At the ML-r2SCAN level, As<sub>5</sub>ScZr<sub>4</sub> in Immm, orthorhombic shows a plasma frequency of 5.09 eV. At the ML-r2SCAN level, AlCu<sub>5</sub>Zr<sub>2</sub> in Cmc2<sub>1</sub>, orthorhombic shows a plasma frequency of 3.00 eV. According to ML-r2SCAN, Co<sub>3</sub>CuY<sub>4</sub> in Pmm2, orthorhombic has a plasma frequency of 1.94 eV. According to ML-r2SCAN, YZn in Pm-3m, cubic has a plasma frequency of 4.40 eV. According to ML-r2SCAN+rVV10, Pd<sub>4</sub>SiSn in Pmc2<sub>1</sub>, orthorhombic has a plasma frequency of 3.83 eV. At the ML-r2SCAN level, Co<sub>24</sub>Mn<sub>2</sub>P<sub>14</sub>SbZr<sub>4</sub> in P-6m2, hexagonal shows a plasma frequency of 1.54 eV. According to ML-r2SCAN, Ag<sub>4</sub>CuPt<sub>3</sub>Sr<sub>2</sub> in P-4m2, tetragonal has a plasma frequency of 4.03 eV. At the ML-r2SCAN level, H<sub>2</sub>Rh<sub>3</sub>Y<sub>3</sub> in Cmcm, orthorhombic shows a plasma frequency of 2.95 eV. At the ML-r2SCAN level, manganese aluminum in C2/m, monoclinic shows a plasma frequency of 2.86 eV. According to ML-r2SCAN, Al<sub>2</sub>Pd<sub>5</sub>RuV<sub>7</sub>W<sub>3</sub> in R32, rhombohedral has a plasma frequency of 2.24 eV. At the ML-r2SCAN level, AgGaSc<sub>4</sub>Tm<sub>2</sub> in P-1, triclinic shows a plasma frequency of 1.88 eV. According to ML-r2SCAN+rVV10, Bi<sub>3</sub>H<sub>2</sub>Sr<sub>7</sub> in Cmmm, orthorhombic has a plasma frequency of 1.73 eV. According to ML-r2SCAN, MoCu4Au5 in P4/mmm has a plasma frequency of 6.37 eV. At the ML-r2SCAN, from the Fermi surface level, Y5Mg35IrPt7Au16 in I4/mmm shows a mean plasma frequency of 3.61 eV. At the ML-r2SCAN level, AlCu<sub>4</sub>Zr in Cmmm, orthorhombic shows a plasma frequency of 4.57 eV. According to ML-r2SCAN+rVV10, S<sub>2</sub>SbTeY<sub>4</sub> in P2/m, monoclinic has a plasma frequency of 3.33 eV. According to ML-r2SCAN, GeIrLaN in P4/nmm, tetragonal has a plasma frequency of 3.44 eV. According to ML-r2SCAN, Hf<sub>4</sub>IrRu<sub>3</sub>Sn<sub>4</sub>Zn<sub>4</sub> in P1, triclinic has a plasma frequency of 2.10 eV. According to ML-r2SCAN, BaGeMn<sub>4</sub>NPtTe in P4/nmm, tetragonal has a plasma frequency of 1.53 eV. At the ML-r2SCAN level, Sr2Ca2Hf2ZrAu6 in Cm shows a plasma frequency of 2.70 eV. According to ML-r2SCAN, Ca<sub>4</sub>In<sub>3</sub>Ir in P4/mmm, tetragonal has a plasma frequency of 5.39 eV. At the ML-r2SCAN level, Al<sub>2</sub>CuPd<sub>13</sub>Ti<sub>3</sub> in Cmmm, orthorhombic shows a plasma frequency of 2.85 eV. According to ML-r2SCAN, IrNiTi<sub>2</sub> in I4/mmm, tetragonal has a plasma frequency of 4.35 eV. At the ML-r2SCAN level, TeGeSe2 in R-3m shows a plasma frequency of 5.39 eV. At the ML-r2SCAN level, Ga<sub>8</sub>LiNa<sub>3</sub>S<sub>2</sub> in P-6m2, hexagonal shows a plasma frequency of 2.58 eV. According to ML-r2SCAN, P<sub>12</sub>Ru<sub>2</sub>Ta in R3, rhombohedral has a plasma frequency of 1.62 eV. According to ML-r2SCAN, Au<sub>2</sub>Ga<sub>9</sub>Pt<sub>15</sub>Zn<sub>10</sub> in I-4m2, tetragonal has a plasma frequency of 5.34 eV. According to ML-r2SCAN, Fe<sub>2</sub>GeP in Pmn2<sub>1</sub>, orthorhombic has a plasma frequency of 1.96 eV. At the ML-r2SCAN level, Sr2Zn3Ge5 in Ibam shows a plasma frequency of 4.76 eV. According to ML-r2SCAN, B<sub>2</sub>Fe<sub>7</sub>Mn<sub>3</sub>Mo<sub>2</sub>Sc<sub>6</sub> in I4mm, tetragonal has a plasma frequency of 1.78 eV. According to ML-r2SCAN+rVV10, IrPb<sub>3</sub>Pt in P4<sub>2</sub>/mnm, tetragonal has a plasma frequency of 3.62 eV. According to ML-r2SCAN, Mg4In2Cu5 in I-42m has a plasma frequency of 5.96 eV.